Surrogate-model predictions

surrogate HSE06 predicts that Cr at an interstitial site paired with interstitial Fe at nearest-neighbour distance in low quartz (SiO2) has a defect-pair binding energy for Cr_i(0) + Fe_i(0) → Cr_i–Fe_i(0) of 0.77 eV.
ML-estimated HSE06 gives scandium in place of one aluminum atom paired with a lithium atom at an interstitial site in α-Al2O3 a binding energy (positive if they attract) (Fermi level at mid-gap) of 0.12 eV.
estimated HSE06 predicts that the Nb_Si substitutional defect paired with interstitial Cu at nearest-neighbour distance in hafnon (HfSiO4) has a stabilization energy of the pair in Nb_Si(-1) + Cu_i(-1) → Nb_Si–Cu_i(-2) of 1.06 eV.
ML-predicted HSE06 gives a Sn atom occupying a Zn site next to a Co_i interstitial in wurtzite ZnO an equilibrium binding energy at mid-gap of -1.12 eV.
ML-estimated HSE06 gives the Mg_Ge substitutional defect adjacent to a single F atom replacing O in hexagonal GeO2 a pair binding energy at total charge +2 of 1.11 eV.
ML-predicted HSE06 gives the As_Si-Pd_Si pair in silicon a binding energy (positive if they attract) (As_Si(+1) + Pd_Si(-1) + e⁻ → As_Si–Pd_Si(-1)) of 0.89 eV.
estimated HSE06 gives a C_N substitution paired with an O atom at an interstitial site in wurtzite AlN a stabilization energy of the pair in C_N(+3) + O_i(+1) → C_N–O_i(+4) of 3.66 eV.
ML-HSE06 gives a complex of a Ta atom occupying a Ga site and an O_i interstitial in zinc-blende GaAs a fixed-charge binding energy (q = +1) of 0.28 eV.
ML-estimated HSE06 gives Si on Sn's site next to Sr on Sn's site in rutile SnO2 (space group P42/mnm) a binding energy (positive if they attract) (between neutral defects) of 1.23 eV.
estimated HSE06 predicts that substitutional Sn on the C site directly beside an interstitial K atom in diamond has a binding energy (positive if they attract) (Fermi level at the valence band's top) of -0.07 eV.
estimated HSE06 gives Se on O's site next to interstitial H in InGaZnO4 (space group P2/m) (an ordered alloy) a binding energy of the pair in charge state +3 of -0.49 eV.
estimated HSE06 predicts that a single P atom replacing Zr with Ti on the Zr sublattice as its nearest neighbour in monoclinic ZrO2 has a binding energy evaluated at the conduction band's bottom of -0.24 eV.
ML-estimated HSE06 gives a lithium atom at an interstitial site beside scandium on the yttrium site in cubic Y2O3 (space group Ia-3) a charge-neutral pair binding energy of 0.47 eV.
estimated HSE06 predicts that P replacing a Ga atom paired with a F_i interstitial in wurtzite GaN (space group P63mc) has a binding energy associated with P_Ga(0) + F_i(-1) → P_Ga–F_i(-1) of 0.8 eV.
ML-predicted HSE06 gives the Al_Ga-Fe_Ga complex in β-Ga2O3 a binding energy (positive if they attract) (Al_Ga(0) + Fe_Ga(0) → Al_Ga–Fe_Ga(0)) of 0 eV.
surrogate HSE06 gives a nearest-neighbor pair of an O vacancy and a B_Hf substitution in m-HfO2 a binding energy, neutral complex from neutral partners of 4.14 eV.